Estimates, from a fitted model

For each compound: ML-estimated static dielectric constant; ML-estimated volume modulus [gigapascals]; ML-estimated polycrystalline shear modulus [GPa]; ML-estimated enthalpy of formation from the elements [eV/atom]
KZnGeH₇: 7.5 14.9 11.1 -0.01
CoTeOsO₆ (#18): 11.7 65 33.1 -1.2
Sr₅Ta₃.₃₇Nb₀.₆₃O₁₅: 33.6 128 65 -3.3
Cs₃AgSe₂O₈ (#15): 7.2 24.8 9.6 -1.4
Y2Tc2O7: 19.3 185 90 -2.8
Cs₃Sb₂AuI₉Br₃: 12.6 12.7 6.0 -0.8
SrPO3Cl: 8.2 60 30.2 -2.9
LaFe₀.₈₁Ni₀.₁₉O₃: 29.3 164 73 -2.8